Formula  Space group  Functional  Result
Sr2Zn11Ni2Ag11  Pmmm  ML-r2SCAN  ε_2 at 633 nm 13
HfNiCu2  Pmmn  ML-r2SCAN  ρ·λ 13 ×10⁻¹⁶ Ω m²
Rh2AlB2  I4/mmm, No. 139  ML-r2SCAN  ε_2 at 5 eV excluding the intraband (Drude) term 10
MgAl4Sb11  R3m, No. 160  ML-r2SCAN  ε_2 at 1 eV excluding the intraband (Drude) term 9